Machine-learning estimates for real and hypothetical materials (not simulated directly):

Calculations on MnY2TeO8 (Cmmm, orthorhombic) with ML-DFT-HSE06 yield an electronic contribution to the dielectric constant of 4.48. Calculations on BaSr(SO4)2 (C2/m, monoclinic) with ML-r²SCAN+U and HSE06 yield an electronic contribution to the dielectric constant of 2.46.